Estimates, from a fitted model

Columns: ML-estimated Debye temperature [K]; ML-estimated room-temperature thermal conductivity [W/(m K)]; ML-estimated Young modulus [gigapascals]; ML-estimated bulk modulus B [GPa]; ML-estimated coefficient of linear thermal expansion [ppm/K]
Ba₀.₉₂Ni₄Sb₉.₆₅Sn₂.₃₅ | 250 12.0 105 77 14
Cr₁.₁₄₉₅Bi₀.₀₆₀₅Te₂ | 200 1.78 62 41.7 12
Ni₀.₉₄Co₀.₀₆S₂ | 420 5.2 133 87 12
HgPdSe | 160 4.37 58 78 17
TaBr₂O₂ | 200 2.42 53 35.1 15
SmPtAl₄Si₂ | 400 19.9 145 105 10
SiAg16Sn2Se14 | 150 0.235 32.6 42.0 17
NbGaPt₂ | 180 9.9 126 202 12